O vacancy in RbLiCrO4 in P31c (in the growth that favours it most) was studied in ML-r2SCAN with HSE06 band edges (remark: further charges may be stable), where its E_form (E_F at midgap) equals 1.04 eV. Within ML-r2SCAN with HSE06 band edges, V(Li) in lithium orthotitanate (Li4TiO4) in Cmcm, orthorhombic (in the growth that favours it most) (remark: further charges may be stable) is found to have an E_form (E_F at midgap) of 0.36 eV. Within ML-r2SCAN with HSE06 band edges, Fe(Zr) in zirconium oxysulfide (ZrOS) in P2_13, cubic (in the growth that favours it most) (remark: further charges may be stable) is found to have an E_form (E_F at midgap) of 2.31 eV. Within an ML model of the study of a defect (r2SCAN+rVV10, against HSE06's band edges, with one trapped carrier's self-interaction removed), Sr on In's site in InP in F-43m (remark: further charges may be stable) is found to have an E_form (mid-gap Fermi level, growth conditions favoring the defect) of 2.25 eV. N(S) in Na2PbS2 in P-3, trigonal was studied in an ML model of the study of a defect (r2SCAN, against HSE06's band edges) (remark: further charges may be stable), where its E_form (mid-gap Fermi level, growth conditions favoring the defect) equals 3.16 eV. In(i) in ordered In0.75Al0.25P in P-43m, cubic (in the growth that favours it most) was studied in ML-r2SCAN with HSE06 band edges (remark: further charges may be stable), where its E_form (E_F at midgap) equals 3.18 eV. Within ML-r2SCAN with HSE06 band edges, P on Si's site in Bi2Si3O9 in P63/m (in the growth that favours it most) (remark: further charges may be stable) is found to have an E_form (E_F at midgap) of 0.40 eV. Cl(Se) in Dy3CuSnSe7 in P6_3, hexagonal was studied in an ML model of the study of a defect (r2SCAN+rVV10, against HSE06's band edges, with one trapped carrier's self-interaction removed) (remark: further charges may be stable), where its E_form (mid-gap Fermi level, growth conditions favoring the defect) equals 0.96 eV. V(Mg) in Mg6ZrO8 in Fm-3m, cubic (in the growth that favours it most) was studied in ML-r2SCAN with HSE06 band edges (remark: further charges may be stable), where its E_form (E_F at midgap) equals 0.53 eV. Mg(Na) in NaErS2 in R-3m, rhombohedral (in the growth that favours it most) was studied in ML-r2SCAN with HSE06 band edges (remark: further charges may be stable), where its E_form (E_F at midgap) equals -0.81 eV. O(As) in TiAs4 in P4_12_12, tetragonal (in the growth that favours it most) was studied in ML-r2SCAN with HSE06 band edges (remark: further charges may be stable), where its E_form (E_F at midgap) equals 2.64 eV. Within ML-r2SCAN with HSE06 band edges, S(O) in β-zinc oxalate (in the growth that favours it most) (remark: further charges may be stable) is found to have an E_form (E_F at midgap) of 1.26 eV.